Estimated by a model fitted to DFT

surrogate HSE06 gives a complex of an Ag_Al substitution and silver on the aluminum site in α-Al2O3 (remark: shallow levels aren't counted) a thermodynamic +2/+1 level above the valence band of 0.12 eV.